{"formula": "amorphous Al53Si47 oxynitride with 33% N", "xc": "ML-HSE06", "remark": "a learned potential made the glass", "estimated electronic gap counting tail states [eV]": 4.4}
{"formula": "glassy Ga16As22S62 (at.%)", "xc": "ML-r2SCAN+D3", "remark": "a learned potential made the glass", "estimated band gap (tail states excluded) [eV]": 1.9}
{"formula": "glassy Si12Te21Se67 (at.%)", "xc": "ML-HSE06", "remark": "a learned potential made the glass", "estimated band gap (tail states excluded) [eV]": 1.9}
{"formula": "amorphous Si63Y25Al12 oxide", "xc": "ML-HSE06", "remark": "a learned potential made the glass", "estimated electronic gap counting tail states [eV]": 5.8}
{"formula": "glassy SiO2–MgO (75 mol% SiO2, 25 mol% MgO)", "xc": "ML-HSE06", "remark": "a learned potential made the glass", "estimated electronic gap counting tail states [eV]": 5.6}
{"formula": "amorphous Ga5Si4Te71Se20", "xc": "ML-HSE06", "remark": "a learned potential made the glass", "estimated band gap (tail states excluded) [eV]": 1.3}
{"formula": "glassy Ge23Te11Se66 (at.%)", "xc": "ML-r2SCAN+D3", "remark": "a learned potential made the glass", "estimated band gap (tail states excluded) [eV]": 1.6}
{"formula": "glassy SiO2–Al2O3–Ta2O5 (90.1 mol% SiO2, 7.7 mol% Al2O3, 2.2 mol% Ta2O5)", "xc": "ML-HSE06", "remark": "a learned potential made the glass", "estimated electronic gap counting tail states [eV]": 5.7}
{"formula": "glassy SiO2–Ta2O5–Al2O3 (75.8 mol% SiO2, 14.3 mol% Ta2O5, 9.9 mol% Al2O3)", "xc": "ML-HSE06", "remark": "a learned potential made the glass", "estimated electronic gap counting tail states [eV]": 5.0}
{"formula": "glassy Ga7Ge7As30Se39S17 (at.%)", "xc": "ML-HSE06", "remark": "a learned potential made the glass", "estimated band gap (tail states excluded) [eV]": 2.2}
{"formula": "amorphous Si55Y23Al22 oxide", "xc": "ML-HSE06", "remark": "a learned potential made the glass", "estimated electronic gap counting tail states [eV]": 5.8}
{"formula": "glassy Sc0.44Si0.42Al0.14O1.2N0.34", "xc": "ML-HSE06", "remark": "a learned potential made the glass", "estimated electronic gap counting tail states [eV]": 4.3}
{"formula": "amorphous Al54Si22Mg19Ti5 oxide", "xc": "ML-HSE06", "remark": "a learned potential made the glass", "estimated electronic gap counting tail states [eV]": 4.7}
{"formula": "glassy Si0.9Al0.1O1.32N0.42", "xc": "ML-r2SCAN", "remark": "a learned potential made the glass", "estimated electronic gap counting tail states [eV]": 4.0}
{"formula": "glassy As29Sb14Se36S21 (at.%)", "xc": "ML-HSE06", "remark": "a learned potential made the glass", "estimated band gap (tail states excluded) [eV]": 2.2}
{"formula": "glassy Si0.46Sc0.32Y0.15Ti0.07O1.42N0.23", "xc": "ML-r2SCAN", "remark": "a learned potential made the glass", "estimated electronic gap counting tail states [eV]": 3.0}